ML estimates for materials that may not exist.

crystal	space group	system	functional	remark	result
AlAs1−xSbx (x = 0.6875)/InxAl1−xAs (x = 0.5625) interface, strained to InP (001)	-	-	ML-HSE06 + SOC	this method failed a lab check	CBO (In0.5625Al0.4375As relative to AlAs0.3125Sb0.6875) -0.5 eV
BaLaPdAu	Pmmn, orthorhombic	one palladium and one gold atom with their lattice sites swapped, charge: 0	ML-DFT-r2SCAN	-	swap energy ΔE_swap for two nearby atoms 0.2 eV